According to ML-r2SCAN+rVV10, terbium monoantimonide [Cm] (remark: without LO-TO splitting) has a top zone-centre optical mode of 145 cm^-1. According to ML-r²SCAN, La5AgS8 [F-43m] (remark: without LO-TO splitting) has a top zone-centre optical mode of 304 cm^-1. According to ML-r2SCAN+rVV10, strontium hydride iodide [P4/nmm] (remark: without LO-TO splitting) has a top zone-centre optical mode of 936 cm^-1. At the ML-r2SCAN+U level, VMnMg14O16 [Pmmm] (remark: without LO-TO splitting) shows a top zone-centre optical mode of 641 cm^-1. According to ML-r2SCAN+U, W3CrMnLaO12 [P-1] (remark: without LO-TO splitting) has a top zone-centre optical mode of 873 cm^-1. According to ML-r²SCAN, SrHfP2O8 [C2/m] (remark: without LO-TO splitting) has a top zone-centre optical mode of 1198 cm^-1. According to ML-r2SCAN+rVV10, Zn4TeSe3 [P-43m] (remark: without LO-TO splitting) has a top zone-centre optical mode of 213 cm^-1. At the ML-r2SCAN+rVV10 level, AlGa7P8 [F-43m] (remark: without LO-TO splitting) shows a top zone-centre optical mode of 432 cm^-1. At the ML-r²SCAN level, WScBaKO6 [P3m1] (remark: without LO-TO splitting) shows a top zone-centre optical mode of 872 cm^-1. At the ML-r²SCAN level, Y3W3IBr2O12 [C2/m] (remark: without LO-TO splitting) shows a top zone-centre optical mode of 1016 cm^-1. According to ML-r²SCAN, SrY6O20P4 [P-1] (remark: without LO-TO splitting) has a top zone-centre optical mode of 1111 cm^-1. At the ML-HSEsol level, Be3SbBr3 [Pm] (remark: without LO-TO splitting) shows a top zone-centre optical mode of 664 cm^-1. At the ML-r²SCAN level, Ca3Ta2Zn2O10 [P21] (remark: without LO-TO splitting) shows a top zone-centre optical mode of 830 cm^-1. At the ML-r²SCAN level, Y2PbSi2S8 [Cc] (remark: without LO-TO splitting) shows a top zone-centre optical mode of 566 cm^-1. According to ML-r2SCAN+rVV10, ScYLu2Se6 [P21/c] (remark: without LO-TO splitting) has a top zone-centre optical mode of 255 cm^-1. At the ML-r²SCAN level, PbCr4Se8 [F-43m] (remark: without LO-TO splitting) shows a top zone-centre optical mode of 266 cm^-1.